Output of a DFT surrogate.

Within ML-DFT-r2SCAN, Ba2Cu7In (P-4m2) is found to have a CIELAB lightness L* of 82.1.